These calculated values have been blurred a little, so none is exact.

In the approximate r2SCAN description of the Si0.5Ge0.5/Si(001) heterostructure with an interfacial Ge or Si atom replaced by Pb (incorporated dose: 1.69x10^14 at/cm2) (remark: the alloy is an ordered stand-in), the interfacial segregation energy (Si bulk reference) is -0.1 eV.
Approximate HSE06 puts the energy to transfer the dopant from the AlAs interior to the interface for N substituting for As at the AlAs/GaAs(001) heterointerface (incorporated dose: 1.56x10^14 at/cm2) at about 0.04 eV.
We consider O on P's site next to Si on In's site in zinc-blende InP (F-43m), for which the approximate r2SCAN lowest calculated energy vs. the NN pair (charge +2, separation 4.9 Å) is about 0.1 eV.
Evaluating the upper limit on E_mig for 3D diffusion for Ti_i migration in YOF (yttrium oxyfluoride) (R-3m, rhombohedral, net charge +4) (remark: r2SCAN's barrier changed by +0.55 eV from the smaller supercell to the larger, so it may not be converged in the cell's size; In r2SCAN a form with the displaced host atom further from the guest, or the host further rearranged, lies up to 0.8 eV below the lowest compact form; In r2SCAN the search met a form with two or more host atoms on other elements' sites, 3.5 eV under the path's top; The r2SCAN search in 96 sites also met a path whose top is at only about 2.0 eV) with approximate r2SCAN gives 4.91 eV.
Question: For a Σ19(116) grain boundary in tungsten decorated with boron interstitials at sites 1 and 2, what is the E_seg per defect in approximate r2SCAN (Ansatz, relaxing)? Answer: about -3.56 eV.
For Ar_i migration in ordered In0.5Ga0.5As (P-4m2, ordered zinc-blende, net charge 0) (remark: In r2SCAN, at the highest saddle, a mostly filled level lies 0.19 eV above the host's conduction edge, so with that method's gap the defect may not hold this charge there), we find the approximate r2SCAN (0 0 1) in-plane migration barrier to be about 0.6 eV.
With exchange and correlation described by approximate r2SCAN, the energy to transfer the dopant from the In0.5Al0.5P interior to the interface for Cd_Al, Cd_Ga or Cd_In at the In0.5Al0.5P/In0.5Ga0.5P(001) interface (incorporated dose: 1.55x10^14 at/cm2) is about -0.08 eV.
The approximate r2SCAN+rVV10 with HSE06 band edges functional places the CBO (Ca(OH)2 − MoS2) for a bilayer with Ca(OH)2 on top of MoS2 at 3.09 eV.
Based on approximate r2SCAN+rVV10 with HSE06 band edges, the EF − Ev at the interface for Fd-3m Bi2Ru2O7(110) on Pm-3m Sr3BiN(110) (remark: this method failed a lab check: a barrier's change between two metals on one substrate) is estimated at about 0.12 eV.
